According to an ML model of the study of a defect (r2SCAN, against HSE06's band edges), H<sub>i</sub> in ordered Sc<sub>0.125</sub>Ga<sub>0.875</sub>N (#8) (remark: further charges may be stable) has a defect's formation energy in mid-gap, under the growth that favours it of 1.11 eV.